Estimated by a model fitted to DFT

Formula; Space group; Case; Theory; Remark; Result
2H-MoS2; -; nearest-neighbor Mn_Mo–C_S pair; ML-estimated DFT-HSE06; shallow levels aren't counted; (-/0) level relative to the valence band maximum 0.69 eV
beta-Ga2O3; -; nearest-neighbor Ti_Ga–Fe_Ga pair; ML-predicted DFT-HSE06; shallow levels aren't counted; (+/2+) level relative to the valence band maximum 0.35 eV
alpha-Al2O3; R-3c; nearest-neighbor Ta_Al–Ca_Al pair; ML-estimated DFT-HSE06; shallow levels aren't counted; (+/2+) level relative to the valence band maximum 0.31 eV
zincite (ZnO); -; nearest-neighbor Cd_Zn–C_O pair; ML-estimated DFT-HSE06; shallow levels aren't counted; (-/0) level relative to the valence band maximum 1.99 eV
monoclinic HfO2; P21/c; K on Hf's site next to a vacancy of O; surrogate DFT-HSE06; shallow levels aren't counted; (2-/-) level relative to the valence band maximum 4.73 eV
α-quartz SiO2; P3221; Hf on Si's site next to Li on Si's site; ML-predicted DFT-HSE06; shallow levels aren't counted; (-/0) level relative to the valence band maximum 2.1 eV
baddeleyite (ZrO2); -; nearest-neighbor O_Zr–F_O pair; surrogate DFT-HSE06; shallow levels aren't counted; (4-/3-) level relative to the valence band maximum 4.97 eV
hexagonal BN; -; nearest-neighbor Ti_B–P_B pair; ML-estimated DFT-HSE06; shallow levels aren't counted; (+/2+) level relative to the valence band maximum 2.33 eV